Approximate values from a learned model for possibly hypothetical materials (not first-principles results)

ML-r2SCAN+rVV10 gives SrZn3O4 in P2/c, monoclinic a shear modulus of 33.6 GPa.

ML-r2SCAN gives Mg2Hf3N4 in R-3m, rhombohedral an estimated electronic band gap of 0.00 eV.

ML-r2SCAN+rVV10 gives CrSiF6 in P-1, triclinic an electron band mass of 9.2 m_0.

ML-r2SCAN+rVV10 gives monolayer BiOI on NiSi2(111) an unrelaxed interfacial cleavage energy of 0.28 J/m².

ML-r2SCAN gives Ba2InGaO5 in Cmc21, orthorhombic a shear modulus of 37.4 GPa.

ML-HSE06 predicts that the (331) surface of Hf7VO16 in Fm-3m (from the bulk band edges) has a valence band maximum below the vacuum level of 6.63 eV.

ML-r2SCAN gives Na2Li2ZrTiN4 in P-3m1, trigonal an electron band mass of 0.79 m_0.

ML-r2SCAN+rVV10 predicts that Cd (0001)/Ta3N5 (011) (pseudobrookite structure) (remark: this method failed a lab check) has an interfacial work of separation of 0.70 J/m².

ML-r2SCAN+rVV10 gives RuAl2 (111) [Fddd] covered by BaB2O4 (11-20) [R3c] (remark: this method failed a lab check) an interfacial work of separation of 1.17 J/m².

ML-r2SCAN gives the (001) Ti2ZnO surface in Cmcm, orthorhombic a work function of 3.64 eV.

ML-r2SCAN gives K2IrF6 in R3m an effective mass (holes) of 14.9 m_0.

ML-r2SCAN+rVV10 gives CuPd(110) on LiCl(110) (rock salt structure) (remark: this method failed a lab check) an interfacial work of separation of 0.70 J/m².

ML-r2SCAN+rVV10 with HSE06 band edges gives BiF3 (010) [Pnma] covered by Sr (10-10) [P63/mmc] (remark: this method failed a lab check) a barrier height Φ_Bn of 1.06 eV.

ML-r2SCAN+rVV10 with HSE06 band edges predicts that GeS (100) [Pnma] covered by AuZn (100) [Pm-3m] (remark: this method failed a lab check) has a barrier height Φ_Bn of 0.70 eV.

ML-r2SCAN predicts that InAl2Sb3 in Cc, monoclinic has an ε_∞ of 11.3.

ML-HSE06 predicts that ZnBe2O3 in Cc has an ε_∞ of 3.24.